Surrogate-model predictions

film of ZrTe(10-11) on NbIr(101) by ML-estimated r²SCAN+rVV10 => interface separation energy 3.03 J/m^2
film of Pd3Sn(111) on GdScO3(110) by ML-estimated r²SCAN+rVV10 (remark: this method failed a lab check: work of separation) => interface separation energy 1.06 J/m^2